Mg(0001)/1L-ZrS2 junction by ML-r2SCAN+rVV10 with HSE06 band edges (remark: this method failed a lab check) => electron barrier 0.34 eV
Zr(0001)/1L-BiOI junction by ML-r2SCAN+rVV10 with HSE06 band edges (remark: this method failed a lab check) => electron barrier -0.71 eV
Cd(0001)/1L-TiS3 junction by ML-r2SCAN+rVV10 with HSE06 band edges (remark: this method failed a lab check) => electron barrier 0.17 eV
monolayer PtSe2 on Re(0001) by ML-r2SCAN+rVV10 with HSE06 band edges (remark: this method failed a lab check) => electron barrier 1.05 eV
Cr(110)/1L-WSe2 junction by ML-r2SCAN+rVV10 with HSE06 band edges (remark: this method failed a lab check) => electron barrier 0.79 eV
RhTe2/1L-MoS2 junction by ML-r2SCAN+rVV10 with HSE06 band edges (remark: this method failed a lab check) => electron barrier 0.81 eV
Ga(010)/1L-BiOCl junction by ML-r2SCAN+rVV10 with HSE06 band edges (remark: this method failed a lab check) => electron barrier -0.19 eV
monolayer TiS3 on PtTe by ML-r2SCAN+rVV10 with HSE06 band edges (remark: this method failed a lab check) => electron barrier 0.36 eV
monolayer WSSe (S side down) on Sb(0001) by ML-r2SCAN+rVV10 with HSE06 band edges (remark: this method failed a lab check) => electron barrier 0.26 eV
monolayer PtSe2 on Cr(100) by ML-r2SCAN+rVV10 with HSE06 band edges (remark: this method failed a lab check) => electron barrier 1.59 eV
Ti(11-20)/1L-antimonene junction by ML-r2SCAN+rVV10 with HSE06 band edges (remark: this method failed a lab check) => electron barrier 1.27 eV
monolayer PtS2 on NbS2 by ML-r2SCAN+rVV10 with HSE06 band edges (remark: this method failed a lab check) => electron barrier 1.78 eV
Ir(100)/1L-h-BN junction by ML-r2SCAN+rVV10 with HSE06 band edges (remark: this method failed a lab check) => electron barrier 3.79 eV
TiN(110)/1L-MoSSe (Se side down) junction by ML-r2SCAN+rVV10 with HSE06 band edges (remark: this method failed a lab check) => electron barrier 0.46 eV
monolayer GaTe on Bi(0001) by ML-r2SCAN+rVV10 with HSE06 band edges (remark: this method failed a lab check) => electron barrier 0.44 eV
NbN(100)/1L-h-BN junction by ML-r2SCAN+rVV10 with HSE06 band edges (remark: this method failed a lab check) => electron barrier 1.30 eV